* Fe6YLi3Ge6B3 in Cmcm: ML-r2SCAN meta-GGA direction-averaged coefficient of linear thermal expansion (CLTE) at room temperature 13.5 ×10⁻⁶ K⁻¹